ML estimates (not first-principles results).

1. YAl8Cu9Bi (space group I-4m2): ML-r2SCAN modulus of hydrostatic compression 114 GPa